According to ML-r²SCAN+U, Li₄Ni₃Pd₃P₂O₁₆ (space group Cm) has an enthalpy of formation of -1.63 eV per atom.
At the ML-r²SCAN+D3 level, melt-quenched amorphous Si–As–S (11 at.% Si, 7 at.% As and 82 at.% S) (remark: a learned potential made the glass) shows an estimated energy gap excluding band tails of 2.51 eV.
According to ML-r2SCAN, HfCrSi (space group P6̄2m) has a Drude plasma energy ħΩ_p of 2.52 eV.
According to ML-r²SCAN+rVV10, melt-quenched amorphous Zr-Si-Ba-O-N (cation ratio Zr:Si:Ba = 49:26:25, N/(N+O) = 0.39) (remark: a learned potential made the glass) has a Young's modulus of 91 GPa.
According to ML-r2SCAN, a Pt₃V/a-ZrO₂ stack (remark: a learned potential made the glass) has an unrelaxed W_sep of 2.20 J m⁻².
According to ML-r²SCAN, quasi-harmonic to first order, LaTiVO₆ (space group Pna2₁) has a r²SCAN orientation-averaged coefficient of linear thermal expansion at 300 K of 9.2 ppm/°C.
At the ML-r²SCANh level, Ag₂MgGeS₄ (space group Pc) shows an εs of 7.7.
At the ML-HSE06 level, a Cr-on-Mo substitution (CrMo) in In₂MoO₆ (space group P4₂/mnm) (remark: further charges may be stable) shows a (0/-1) charge transition level above the VBM of 0.97 eV.